Within ML-r²SCAN with hybrid band edges, amorphous Zr0.9Ca0.1O1.9 on 4H-SiC (remark: a learned potential made the glass; this method failed a lab check) is found to have a conduction band discontinuity (insulator relative to the semiconductor) of 0.32 eV.
the GaN–amorphous La0.7B0.3O1.5 interface was studied in ML-r²SCAN with hybrid band edges (remark: a learned potential made the glass; this method failed a lab check), where its conduction band discontinuity (insulator relative to the semiconductor) equals 2.17 eV.
Within ML-r²SCAN with hybrid band edges, amorphous Ba0.7Ta0.3O1.45 on GaP (remark: a learned potential made the glass; this method failed a lab check) is found to have a conduction band discontinuity (insulator relative to the semiconductor) of 1.14 eV.
amorphous SnO2 on InAs was studied in ML-r²SCAN with hybrid band edges (remark: a learned potential made the glass; this method failed a lab check), where its conduction band discontinuity (insulator relative to the semiconductor) equals 0.10 eV.
Within ML-r²SCAN with hybrid band edges, the 4H-SiC–amorphous MgO0.61N0.26 interface (remark: a learned potential made the glass; this method failed a lab check) is found to have a conduction band discontinuity (insulator relative to the semiconductor) of -1.13 eV.
amorphous P0.7In0.3O2.2 on Si was studied in ML-r²SCAN with hybrid band edges (remark: a learned potential made the glass; this method failed a lab check), where its conduction band discontinuity (insulator relative to the semiconductor) equals 2.00 eV.
Within ML-r²SCAN with hybrid band edges, the 4H-SiC–amorphous Sm0.6Sr0.4O1.3 interface (remark: a learned potential made the glass; this method failed a lab check; 4f levels left out) is found to have a conduction band discontinuity (insulator relative to the semiconductor) of -0.48 eV.
the Ge–amorphous Ge0.7Nb0.3S2.15 interface was studied in ML-r²SCAN with hybrid band edges (remark: a learned potential made the glass; this method failed a lab check), where its conduction band discontinuity (insulator relative to the semiconductor) equals 1.60 eV.